Learned estimates of DFT results for real and hypothetical materials (not calculations)

We ran ML-r²SCAN+rVV10 on Co₂LaTe₅Se in F-43m, No. 216 and found that its crystal binding energy relative to isolated atoms is 3.80 eV atom⁻¹.